Estimates for ideal, clean interfaces

* WSi2(001) (I4/mmm)/FePd(001) (P4/mmm) junction: surrogate r2SCAN+rVV10 work of separation 4.43 J/m²
* Th3N4(0001) (R-3m)/ZnS(110) (F-43m) junction: surrogate r2SCAN+rVV10 work of separation 0.62 J/m²
* In(101) (I4/mmm)/Au(100) (Fm-3m) junction: surrogate r2SCAN+rVV10 work of separation 2.09 J/m²
* TaIr3(100) (Pm-3m)/HfW2(111) (Fd-3m) junction: surrogate r2SCAN+rVV10 work of separation 6.55 J/m²